1. Tc3Pt on a-HfO2: ML-r2SCAN (remark: a learned potential made the glass; this method failed a lab check) effective gate work function φ_m,eff 4.30 eV
2. glassy Sn0.44Ta0.18Ge0.28Se0.1: ML-r2SCAN (remark: a learned potential made the glass) low-frequency dielectric constant 25.8
3. orthorhombic SrCaSi [#62], 300 K: ML-r2SCAN lattice contribution to thermal conductivity in the isotopically pure limit 2.56 W/m-K
4. P4/mmm CuAu(001) on Pm-3m HfRu(100): ML-r2SCAN+rVV10 (remark: this method failed a lab check) work of separation 4.20 J/m2
5. cubic Fe [#229], dilute Al solute: ML-r2SCAN impurity solution energy relative to its pure element -0.73 eV
6. tetragonal BaTa2NbMoO6 [#123]: ML-r2SCAN predicted bandgap energy 0.00 eV
7. PSe2 [C2], N on Se's site, in the growth that favours it most: ML-r2SCAN+rVV10 with HSE06 band edges (remark: further charges may be stable) formation energy (E_F = E_g/2) 2.40 eV
8. trigonal ThHf2As3 [#164], (10-10) surface plane: ML-r2SCAN specific surface energy 1.22 J/m2
9. tetragonal NaYbO2 [#141]: ML-r2SCAN and PBEsol+U static k value 14.7
10. orthorhombic Ba6Zn4Co3Pt15Au15 [#38]: ML-r2SCAN heat of formation -0.48 eV/atom
11. monoclinic Cs3In8Zr4O8N8 [#8]: ML-r2SCAN+rVV10 heat of formation -1.55 eV/atom
12. cubic CdTe(110) with a tetragonal TiAl3(112) overlayer: ML-r2SCAN+rVV10 with HSE06 band edges (remark: this method failed a lab check) electron Schottky barrier 0.07 eV